Machine-learning estimates, not calculations

Compound	Theory	Remark	Result
monoclinic TaSb₂ (001) with a tetragonal CrO₂ (100) overlayer	ML-r2SCAN+rVV10	-	work of interfacial separation 2.97 J/m²
monoclinic TaON (100) with a tetragonal CuBS₂ (101) overlayer	ML-r2SCAN+rVV10	-	work of interfacial separation 0.75 J/m²
tetragonal Ga₂AsP (112) [zincblende (110)] with a cubic Co (110) overlayer	ML-r2SCAN+rVV10	this method failed a lab check: work of separation	work of interfacial separation 2.38 J/m²
Pm-3m ScAl3(100) on P63/mmc Ti(10-10)	ML-r2SCAN+rVV10	-	work of interfacial separation 3.76 J/m²
rhombohedral InSe (0001) with a tetragonal Mo₅Ge₃ (110) overlayer	ML-r2SCAN+rVV10	this method failed a lab check: work of separation	work of interfacial separation 1.25 J/m²
tetragonal Ti₅Te₄ (110) with a hexagonal Tl (0001) overlayer	ML-r2SCAN+rVV10	-	work of interfacial separation 0.62 J/m²
Pt3Sn(111) on V-ended V3Si(001) (A15 structure)	ML-r2SCAN+rVV10	this method has passed no lab check, and failed one on pairs that react	work of separation (WoS) 4.1 J/m²
monoclinic LuTaO₄ (111̄) with a tetragonal NbTe₄ (100) overlayer	ML-r2SCAN+rVV10	this method failed a lab check: work of separation	work of interfacial separation 0.36 J/m²
Na (110)/ZnAl₂O₄ (001) (spinel structure)	ML-r2SCAN+rVV10	this method failed a lab check: a work of adhesion's change between two substrates	work of separation (WoS) 1.14 J/m²
cubic ZnAl₂O₄ (110) with a cubic Fe₃O₄ (110) overlayer	ML-r2SCAN+rVV10	this method failed a lab check: work of separation	work of interfacial separation 4.11 J/m²
P21/m TaSe3(001) on P63/mmc Co(10-11)	ML-r2SCAN+rVV10	-	work of interfacial separation 1.94 J/m²
TiN (001)/TaB (101) (CrB structure)	ML-r2SCAN+rVV10	this method has passed no lab check, and failed one on pairs that react	work of separation (WoS) 2.11 J/m²
P3121 BaZnO2(01-12) on F-43m LiAlGe(110)	ML-r2SCAN+rVV10	-	work of interfacial separation 1.24 J/m²
cubic Li₂O (111) with a tetragonal MoSi₂ (101) overlayer	ML-r2SCAN+rVV10	this method failed a lab check: work of separation	work of interfacial separation 0.92 J/m²
cubic CsH (100) with a hexagonal AlN (101̄0) overlayer	ML-r2SCAN+rVV10	-	work of interfacial separation 0.79 J/m²
tetragonal Ti₅Te₄ (110) with a tetragonal Sn (100) overlayer	ML-r2SCAN+rVV10	-	work of interfacial separation 0.66 J/m²